CaCo3O6 (C2/m, no. 12), (10-1) surface | ML-r2SCAN+U | estimated surface gap: 1.08 eV